formula  symmetry  functional  remark  estimated energy band gap [eV]
BeS (beryllium sulphide)  Ama2  ML-HSE06+D3  -  4.21
Zn₁₆ScY₃Sr₄O₂₆  P1  ML-HSE06  -  3.40
VNa₂CsS₄  I4̄2m  ML-HSE06  -  2.48
GaS₂H  Pca2₁  ML-HSE06  -  3.75
Y₂LaRb₃S₆  C2/m  ML-HSE06  -  3.37
Cu₂N₄O₃  Pa3̄  ML-HSE06  -  3.06
InLuSe₂  R3̄m  ML-HSE06  -  0.97
PtNiZr  Cmcm  ML-HSE06  -  0.00
C₂H₁₈CdN₂O₁₂S₂  P1̄  ML-HSE06  -  6.66
MnSrSi₄O₁₀  P4/ncc  ML-HSE06  -  4.45
TaMnF₆  C2/m  ML-HSE06  -  2.52
Hg₃Cs₂Ge₂S₄O₄  P1̄  ML-HSE06  -  2.91
Fe₇GaBa₄I₃₂  P2/c  ML-HSE06  -  1.62
KNaP2N4  R-3m  ML-GW (G0W0@r2SCAN)  -  5.73
Ag₂Sc₅Li₅Na₃F₂₅  Pnna  ML-HSE06  -  5.63
NPS  Pbcn  ML-HSE06+D3  -  3.62
Ho2(SO4)3  Pbcn  ML-HSE06  4f levels left out  7.92
ordered Rb₀.₄Na₀.₆LuO₂  R3̄m  ML-HSE06  -  5.09
CdK₂TeSe₄  Pca2₁  ML-HSE06  -  2.01
Ca₆Sr₂BaGe₃S₁₂  P3₁  an ML model of an optimally tuned hybrid with spin-orbit coupling  -  2.60
Ti₄BeMg₃K₈O₁₆  R3̄m  ML-DD-RSH-CAM with spin-orbit coupling  -  7.64
La₂Ba₂GeS₃  Pmma  ML-HSE06  -  0.00
Tl2InBr5  I4mm  ML-HSE06  -  3.54
Sn₆Nb₂ZrSr₇B₆  R3m  ML-HSE06  -  0.00
ZnPrRbSe₃  Cmcm  ML-HSE06 with spin-orbit coupling  4f levels left out  2.74
Cs3AcSn2P2SO11  P-1  ML-HSE06  -  4.21
Al₃Nb₃N  Fd3̄m  ML-HSE06  -  0.00
AgAl₂O₇Dy₂  C2  ML-HSE06  4f levels left out  1.51
AgMn₃Y₈Te₃Se  I4̄2d  ML-HSE06  -  0.00
Ce₂S₃O₁₂  C2/c  ML-HSE06  -  4.86
Sr₂KI₅  P2₁/m  ML-G0W0 with spin-orbit coupling  -  5.78
RhNb₃P₆O₂₄  R3  ML-HSE06  -  3.10